Estimates for ideal, clean interfaces

estimated r2SCAN+rVV10 predicts that Fm-3m TiC(100) on Pm-3m YMg(100) has a work of interfacial separation of 2.3 J/m^2.
estimated r2SCAN+rVV10 gives a body-centered cubic W (110)/rhombohedral InBO3 (10-11) junction (remark: this method failed a lab check: work of separation) a work of interfacial separation of 1.6 J/m^2.
estimated r2SCAN+rVV10 gives a cubic SrPd2 (100)/cubic LaRu2 (110) junction a work of interfacial separation of 2.7 J/m^2.
estimated r2SCAN+rVV10 gives a MgCu2-type ScNi2 (110)/B1 LuN (100) junction (remark: this method failed a lab check: work of separation) a work of interfacial separation of 2.8 J/m^2.
estimated r2SCAN+rVV10 gives R3m ZrCl2(0001) on P213 ZrOS(100) a work of interfacial separation of 0.3 J/m^2.
estimated r2SCAN+rVV10 gives a brownmillerite Ca2Al2O5 (010)/rhombohedral IrF3 (01-12) junction a work of interfacial separation of 2.6 J/m^2.
estimated r2SCAN+rVV10 gives a rhombohedral NaInSe2 (11-20)/tetragonal AgInS2 (110) junction a work of interfacial separation of 0.9 J/m^2.
estimated r2SCAN+rVV10 gives Amm2 KNbO3(100) on I4mm Pb2ZrTiO6(110) [perovskite (100)] a work of interfacial separation of 1.2 J/m^2.